Estimated by a model fitted to DFT

Within surrogate r2SCAN+rVV10, the Y2SiO5(001)–Pt(111) interface (remark: this method failed a lab check: a work of adhesion's change between two substrates) is found to have a work of interfacial separation per unit area of 1.19 J/m².

Ce(111) on WSi-ended W5Si3(110) (W5Si3 structure) was studied in surrogate r2SCAN+rVV10 (remark: this method has passed no lab check, and failed one on pairs that react), where its work of interfacial separation per unit area equals 3.5 J/m².

P6/mmm MgB2(10-11) on Fdd2 Ba3P4(100) was studied in surrogate r2SCAN+rVV10 (remark: this method failed a lab check: work of separation), where its interface separation energy equals 1.29 J/m².

P21/c Ca3WO6(001) on P21/c Sr2B2O5(100) was studied in surrogate r2SCAN+rVV10, where its interface separation energy equals 0.98 J/m².

Within surrogate r2SCAN+rVV10, the Nb2C(01−12)–Cu3Au(111) interface (remark: this method has passed no lab check, and failed one on pairs that react) is found to have a work of interfacial separation per unit area of 3.14 J/m².

orthorhombic Nb2C(100) covered by hcp Os(10-11) was studied in surrogate r2SCAN+rVV10, where its interface separation energy equals 5.06 J/m².

Within surrogate r2SCAN+rVV10, tetragonal Ta2B(001) covered by orthorhombic V3B4(001) is found to have an interface separation energy of 6.16 J/m².

Pnma Co2Si(101) on Fm-3m Co(110) was studied in surrogate r2SCAN+rVV10, where its interface separation energy equals 4.5 J/m².

Within surrogate r2SCAN+rVV10, P4/nmm SnO(001) on P63mc InN(11-20) is found to have an interface separation energy of 0.66 J/m².

orthorhombic Ag2BaSnSe4(001) covered by marcasite-type CuSe2(010) was studied in surrogate r2SCAN+rVV10 (remark: this method failed a lab check: work of separation), where its interface separation energy equals 0.29 J/m².

Within surrogate r2SCAN+rVV10, cubic SrTl(111) covered by C40 NbGe2(0001) is found to have an interface separation energy of 1.77 J/m².

the LaInO3(100)–W(110) interface was studied in surrogate r2SCAN+rVV10 (remark: this method failed a lab check: a work of adhesion's change between two substrates), where its work of interfacial separation per unit area equals 2.72 J/m².